# Approximate values from a learned model for possibly hypothetical materials (not simulated directly)

compound	symmetry	case	theory	remark	result
cubic NaF	Fm-3m, #225	-	ML-HSE06	-	heat of formation -2.81 eV atom⁻¹
orthorhombic LaAsTe	Pnma, #62	sodium at an interstitial site	an ML model of the study of a defect (r2SCAN, against HSE06's band edges)	further charges may be stable	defect formation energy at mid-gap under the most favorable growth conditions 1.67 eV